## BaSr7Sc8Au16 [P4/mmm]
ML-r²SCAN results
Fermi-surface rms average of vF: 4.89 ×10⁵ m/s

## Ti5AlTe2 [I4/mcm]
ML-r²SCAN results
Fermi-surface rms average of vF: 2.31 ×10⁵ m/s

## SnGa3Pd [#11]
ML-r²SCAN results
Fermi-surface rms average of vF: 9.0 ×10⁵ m/s

## Rh6BAs2 [C2/m]
ML-r²SCAN results
Fermi-surface rms average of vF: 3.23 ×10⁵ m/s

## V2HfSi [#63]
ML-r²SCAN results
Fermi-surface rms average of vF: 2.68 ×10⁵ m/s

## GaRh2Sc [#63]
ML-r²SCAN results
Fermi-surface rms average of vF: 4.47 ×10⁵ m/s

## Pt5BaO2 [#71]
ML-r²SCAN results
Fermi-surface rms average of vF: 3.73 ×10⁵ m/s

## Ta4Zr6MgSb3As [#193]
ML-r²SCAN results
Fermi-surface rms average of vF: 2.93 ×10⁵ m/s

## Al2Ga3In [#12]
ML-r²SCAN results
Fermi-surface rms average of vF: 9.5 ×10⁵ m/s

## Ti2AuS [Cmcm]
ML-r²SCAN results
Fermi-surface rms average of vF: 3.23 ×10⁵ m/s

## Ir3Sc2Ge [#166]
ML-r²SCAN results
Fermi-surface rms average of vF: 4.12 ×10⁵ m/s

## Cu5Ni4Co [#123]
ML-r²SCAN results
Fermi-surface rms average of vF: 4.37 ×10⁵ m/s